These calculated values have been blurred a little, so none is exact

## 4H-SiC, Cl at a C site paired with an O interstitial
approximate HSE06 results
energy of the +3/+1 transition below the conduction band bottom: 2.64 eV